# Estimates from a network trained on simulations

## Cr3C (010) [Pnma]/YOF (0001) [R-3m]
ML-r²SCAN+rVV10 with HSE06 band edges results
remark: this method failed a lab check
n-type barrier height: 2.1 eV

## crystalline OsNi on amorphous HfSiO4
ML-r2SCAN meta-GGA results
remark: a learned potential made the glass
work of adhesion Wad for rigid separation: 1.0 J/m^2

## Mg4Al6O12Se (space group I-43m)
ML-r2SCAN meta-GGA results
average lattice thermal conductivity κL at 300 K without isotope scattering (Boltzmann transport equation, r2SCAN): 15 W/(m K)

## Au2O3 (010) [Fdd2]/TaN (100) [Fm-3m]
ML-r²SCAN+rVV10 results
remark: this method failed a lab check
separation work: 4.9 J/m^2

## PrNi5B2 (space group #123)
ML-r2SCAN meta-GGA results
formation enthalpy: -0.3 eV/atom

## GaN/amorphous Zr0.8Sb0.2O2.1 interface
ML-r²SCAN with hybrid band edges results
remark: a learned potential made the glass; this method failed a lab check
conduction-band offset ΔEc (Zr0.8Sb0.2O2.1 relative to GaN): 1.1 eV

## Os (0001)/Li2CO3 (001) (zabuyelite structure)
ML-r²SCAN+rVV10 with HSE06 band edges results
n-type barrier height: 4.6 eV

## V3Sn on Si(001), with segregated Cl
ML-r2SCAN meta-GGA results
interface energy: 0.5 J/m^2

## interface between Au5Sn and GaN (0001)
ML-r²SCAN with HSE06 band edges results
remark: this method failed a lab check
n-type barrier height: 0.9 eV

## LaAlO3 (110) [Pm-3m] deposited on V2MoO8 (100) [Cmm2]
ML-r²SCAN+rVV10 with HSE06 band edges results
valence-band edge of LaAlO3 above that of V2MoO8: -0.1 eV

## WAsTe glass (atomic ratio W:As:Te = 9:16:75)
ML-r²SCAN with HSE06's shift results
remark: a learned potential made the glass; this method failed a lab check
predicted Eg (Tauc): 0.7 eV

## Al5Pb2Te2 (space group #162)
ML-r2SCAN meta-GGA results
ρ(300 K): 39 uOhm cm